| Formula | Symmetry | Theory | Remark | κ$_{L}$,min [W m⁻¹ K⁻¹] |
|---|---|---|---|---|
| FGa2 | Fm-3m | ML-DFT-r2SCAN | probably metallic, and in good metals electrons carry most of the heat | 0.571 |
| MgZrPt$_{2}$ | P4mm | ML-DFT-r2SCAN | probably metallic, and in good metals electrons carry most of the heat | 0.687 |
| Sr5PdGe2 | I4/mcm | ML-DFT-r2SCAN | probably metallic, and in good metals electrons carry most of the heat | 0.400 |
| CrRhP | P$\bar{6}$2m | ML-DFT-r2SCAN | probably metallic, and in good metals electrons carry most of the heat | 1.29 |
| Ti$_{2}$Mn$_{3}$Ga$_{2}$Ru$_{5}$ | P4/mmm | ML-DFT-r2SCAN | probably metallic, and in good metals electrons carry most of the heat | 1.26 |
| Sn$_{6}$Co$_{5}$Mg | I$\bar{4}$m2 | ML-DFT-r2SCAN | probably metallic, and in good metals electrons carry most of the heat | 0.829 |
| La$_{2}$Rh$_{3}$ZnAs$_{4}$ | Cm | ML-DFT-r2SCAN | probably metallic, and in good metals electrons carry most of the heat | 0.715 |
| Tl$_{3}$ScSb$_{2}$Te$_{6}$ | C2/m | ML-r²SCAN+rVV10 | - | 0.347 |
| Y$_{6}$Cu$_{15}$Ni$_{2}$ | P6/mmm | ML-DFT-r2SCAN | probably metallic, and in good metals electrons carry most of the heat | 0.774 |
| Ta$_{2}$NbAl$_{2}$ | P4/mbm | ML-DFT-r2SCAN | probably metallic, and in good metals electrons carry most of the heat | 1.06 |
| BaCa2Al6O12 | P-6 | ML-DFT-r2SCAN | - | 1.97 |
| Sc$_{2}$HfO$_{5}$ | Cmcm | ML-DFT-r2SCAN | - | 1.37 |
| HfMg$_{2}$AlGa$_{3}$Ag | P1 | ML-DFT-r2SCAN | probably metallic, and in good metals electrons carry most of the heat | 0.775 |
| Zr$_{10}$CoAs$_{5}$ | I422 | ML-DFT-r2SCAN | probably metallic, and in good metals electrons carry most of the heat | 0.92 |
| Ba₈H₉CoNO₆ | #2 | ML-r²SCAN+rVV10 | - | 0.697 |
| CaSc4Se5 | I4/m | ML-DFT-r2SCAN | probably metallic, and in good metals electrons carry most of the heat | 0.826 |
| V$_{3}$Si$_{2}$P$_{2}$Pd$_{14}$ | P$\bar{6}$2m | ML-DFT-r2SCAN | probably metallic, and in good metals electrons carry most of the heat | 0.94 |
| LaPIrS$_{2}$ | Cm | ML-DFT-r2SCAN | - | 0.742 |
| ordered CdSn$_{0.5}$Ge$_{0.5}$P$_{2}$ | I$\bar{4}$2m | ML-r²SCAN+rVV10 | - | 0.688 |
| Pt3Sn2 | Pnma | ML-DFT-r2SCAN | probably metallic, and in good metals electrons carry most of the heat | 0.594 |
| Cd$_{4}$AuZn$_{5}$ | P4/mmm | ML-DFT-r2SCAN | probably metallic, and in good metals electrons carry most of the heat | 0.468 |
| BaPd | Pnma | ML-DFT-r2SCAN | probably metallic, and in good metals electrons carry most of the heat | 0.333 |
| Mg$_{5}$Hf$_{2}$ | P6$_{3}$/mmc | ML-DFT-r2SCAN | probably metallic, and in good metals electrons carry most of the heat | 0.683 |
| Ba$_{5}$Pd$_{2}$ | C2/c | ML-DFT-r2SCAN | probably metallic, and in good metals electrons carry most of the heat | 0.217 |